# Approximate values from a learned model for materials that may not exist (not simulated directly)

formula  space group  case  functional  energy of formation [eV]
Co10Ge3Si3  P-62m  neutral Co vacancy, Co-rich  ML-r²SCAN  0.27
La2CuSbSe5  Ima2  neutral La vacancy, La-rich  ML-r²SCAN+rVV10  7.30